Surrogate-model predictions

According to ML-estimated r2SCAN+rVV10, Ba(110) on O-ended PtCoO2(0001) (delafossite structure) (remark: this method has passed no lab check, and failed one on pairs that react) has a work of separation W_sep of 4.25 J/m^2.
According to ML-estimated r2SCAN+rVV10, orthorhombic Ag₃AsS₄ (010) on a rhombohedral TlSbTe₂ (0001) substrate has a work of separation W_sep of 0.32 J/m^2.